Values estimated by a neural network for real and hypothetical materials (not calculations)

[ML-r2SCAN] orthorhombic Ag2In2NaK3F12 (space group Pmmn, No. 59): electron effective mass = 0.59 electron masses
[ML-r2SCAN+rVV10] amorphous Se-Ag-As (31 at.% Ag and 7 at.% As, balance Se) (remark: a learned potential made the glass): density = 6.14 g/cm³
[ML-HSE06] tetragonal TiMg3SrN4 (space group I41/a, No. 88), Li(Sr) (remark: further charges may be stable): transition level above valence band (0/-1) = 0.32 eV
[ML-r2SCAN+rVV10] 1L-WSSe (S side down) in contact with Td-WTe2: unrelaxed work of separation = 0.26 J/m²
[ML-r2SCAN, quasi-harmonic to first order] PtGeO4 (space group P2/m): mean linear thermal expansion at 300 K by r2SCAN = 5.1 10⁻⁶/K
[ML-r2SCAN+rVV10] amorphous S-Se-Zn-Sb (31 at.% Se, 10 at.% Zn and 5 at.% Sb, balance S) (remark: a learned potential made the glass): density = 3.31 g/cm³
[ML-HSE06] orthorhombic Ag2Cr2Ge2Te3S3 (space group Cmcm, No. 63): predicted band gap = 0.21 eV
[ML-r2SCAN+rVV10 with HSE06 band edges] SnO2(110) (rutile type)–Ta(110) interface: electron barrier = -0.49 eV
[an ML model of a dielectric-dependent hybrid + SOC] β-Al0.5In0.25Ga1.25O3/β-(AlxGa1−x)2O3 (x = 0.375) heterostructure, coherently strained to (−201)-oriented β-AlIn0.25Ga0.75O3 (remark: this method failed a lab check): electron barrier from the first layer into the second = 0.31 eV
[ML-r2SCAN] tetragonal BiAg2Pd5 (space group I4/mmm, No. 139), (1 0 1)-oriented surface: work function = 4.49 eV
[ML-r2SCAN+rVV10 with HSE06 band edges] WC(10-11) [P-6m2]/Na4OI2(001) [I4/mmm] contact (remark: this method failed a lab check): electron barrier = 1.04 eV
[ML-r2SCAN] amorphous Al90Ca10 oxide (remark: a learned potential made the glass): static dielectric constant = 8.9